Estimates for ideal, clean interfaces

Formula & Method & Remark & Interfacial work of separation [J/m²] \\
\hline
Au(001) on Si-ended W5Si3(110) (W5Si3 structure) & ML-estimated r2SCAN+rVV10 & this method has passed no lab check, and failed one on pairs that react & 2.35 \\
hcp Er (0001) deposited on monoclinic CoGe (001) & ML-estimated r2SCAN+rVV10 & - & 4.11 \\
monoclinic Bi$_2$In$_4$S$_9$ (001) deposited on orthorhombic V$_2$MoO$_8$ (010) & ML-estimated r2SCAN+rVV10 & - & 0.94 \\
hexagonal Re (0001) deposited on rhombohedral BaTiF$_6$ (11$\bar{2}$0) & ML-estimated r2SCAN+rVV10 & this method failed a lab check: work of separation & 0.63 \\